Predictions of a model fitted to DFT for possibly hypothetical materials:

interface between Ru(0001) and WB(110) | ML-r²SCAN+rVV10 (remark: this method failed a lab check) | work of separation: 4.7 J/m²
Ni2LaNbO6 (R3) | ML-r²SCAN | static permittivity: 24
a-Te-Se-W (32 at.% Se and 9 at.% W, balance Te) | ML-r²SCAN with HSE06's shift (remark: a learned potential made the glass; this method failed a lab check) | estimated Tauc gap: 0.7 eV
HfSb2O2(PO4)2 (No. 1) | ML-HSE | estimated band gap: 4.9 eV
Ge0.21875Si0.78125–Ge0.6875Si0.3125 heterointerface, (001) orientation, at the in-plane lattice constant of Si0.4375Ge0.5625 | ML-HSE06 with spin–orbit coupling (remark: this method failed a lab check) | hole barrier from the first layer into the second: -0.3 eV
AgSn (No. 194) | ML-r²SCAN+rVV10 | estimated band gap: 0.0 eV
Ca10VSe8S4 (No. 1), S vacancy | ML-DD-RSH-CAM (remark: further charges may be stable) | transition level above valence band (+1/0): 2.2 eV
Sm3Ge6N11 (No. 100) | ML-HSE (remark: 4f levels left out) | estimated band gap: 4.0 eV